Machine-learning estimates, not calculations

We ran ML-estimated r2SCAN+rVV10 on tetragonal V3B2(201) on a tetragonal AlGaAs2(112) [zincblende (110)] substrate (remark: this method failed a lab check: work of separation) and found that its work of separation is 2.39 J/m². When tetragonal Nb5Se4(110) on a δ-Ni2Si(101) substrate is calculated with ML-estimated r2SCAN+rVV10, the work of separation is 1.93 J/m². We ran ML-estimated r2SCAN+rVV10 on hexagonal Pt2B(10-10) on a cuprite Cu2O(111) substrate (remark: this method failed a lab check: work of separation) and found that its work of separation is 2.28 J/m². When tetragonal CoSn2(101) on a cubic FeRh(100) substrate is calculated with ML-estimated r2SCAN+rVV10, the work of separation is 3.31 J/m². When hexagonal Cd(10-11) on a cubic CdSe(100) substrate is calculated with ML-estimated r2SCAN+rVV10 (remark: this method failed a lab check: work of separation), the work of separation is 0.82 J/m². We ran ML-estimated r2SCAN+rVV10 on cubic K2Se(111) on an orthorhombic BaPdS2(110) substrate and found that its work of separation is 0.45 J/m². When cubic RbBr(110) on a chalcopyrite CuBS2(101) substrate is calculated with ML-estimated r2SCAN+rVV10, the work of separation is 0.46 J/m². We ran ML-estimated r2SCAN+rVV10 on hcp Er(0001) on a trigonal IrGe4(0001) substrate and found that its work of separation is 3.65 J/m².